{"formula": "AuLaOSe", "sg": "Cmme, no. 67", "case": "(023) slab, from the bulk band edges", "xc": "ML-DFT (r2SCAN)", "E_vac − E_VBM [eV]": 4.57}